Every entry in this file is a machine-learned estimate of what the listed functional would return, not a calculated or measured result. Some random noise has been added.

The ML-HSE06 hybrid DFT prediction for the association energy (neutral defects, positive means attraction) of the nickel-carbon pair (Ni_Zn–C_Zn) in zincblende ZnS is about 2.2 eV.
With exchange and correlation described by ML-r2SCAN meta-GGA, the solute segregation energy (energy with the dopant at its preferred interface site less that with it in the semiconductor) for V2H on Si(001) with a substitutional Ga atom at the interface (remark: an idealized interface) is about -1.08 eV.
For reference, the ML-HSE06 hybrid DFT complex binding energy (neutral defects, > 0 is attractive) for a Cr-for-Si substitution adjacent to a Fe-for-Ge substitution in zinc blende SiGe (an ordered alloy) is about 1.7 eV.
For a single Li interstitial at the interface that SiGe(001) forms with HfSi2 (C49) (remark: an idealized interface), the segregation energy (best interface site versus semiconductor bulk, negative values favour pile-up) expected from ML-r2SCAN meta-GGA is about -0.9 eV.
Applied to the Ag_i defect added to a dopant-vacancy complex of composition Mg4V in diamond-cubic Ge (Fd-3m), ML-HSE06 hybrid DFT gives the interstitial trapping energy (energy before capture minus energy after, neutral charge states throughout) as 2.6 eV.
For reference, the ML-HSE06 hybrid DFT E_b (positive means attraction) for neutral pair from neutral constituents for the F-Ti pair (Fᵢ–Tiᵢ) in germanium is about 1.78 eV.
The total binding energy (energy released on assembling the neutral cluster from isolated neutral defects) obtained with ML-HSE06 hybrid DFT for a vacancy with one Si and three Te on neighbouring lattice sites in Ge is 6.7 eV.
What does ML-HSE06 hybrid DFT give for the overall binding energy of the vacancy-dopant cluster BeB2V in Si-I (remark: all defects neutral)? 3.04 eV.
The ML-r2SCAN meta-GGA data give the relaxed separation work (lower of the values for leaving the impurity on the film or on the substrate) for the Ta(110)/TiO2-terminated SrTiO3(001) interface after the addition of B at an areal density of 4.0 nm^-2 (remark: not checked against measurements) as 2.27 J m-2.
In the case of S substituting for Si at the interface of Si3Ge(001) with an overlayer of Ga2O3 (remark: an idealized interface; a learned potential made the glass), the bulk-to-interface transfer energy (dopant energy at the best interface site minus that in the semiconductor) from ML-r2SCAN meta-GGA is about -2.76 eV.
The ML-r2SCAN+rVV10 prediction for the relaxed work of separation (cost per unit area of detaching the film, with the impurity on the more favourable face) of the Ir(001)/Nb2C(01-11) junction incorporating 0.17 ML of Cr (remark: this method has passed no lab check, and failed one on pairs that react) is 5.3 J m-2.
Property: association energy for neutral pair from neutral constituents (energy cost of separating the pair); system: Be on Ge's site next to Hf on Ge's site in diamond-cubic Ge (Fd-3m); ML-HSE06 hybrid DFT value: 0.3 eV.
